Compound  Space group  Functional  Remark  Result
TiNbGaSi3  R3m  ML-r²SCAN  -  predicted electronic band gap 0.00 eV
Ca2LaYGa2O8  Pmc2_1  ML-HSE06  -  ion-clamped dielectric constant 3.68
Nd2Te  I4/mmm  ML-r²SCAN  -  shear modulus μ 30.6 GPa
crystalline Nb3CuN4 on amorphous HfO2  -  ML-r²SCAN  a learned potential made the glass; this method failed a lab check  gate electrode EWF 3.94 eV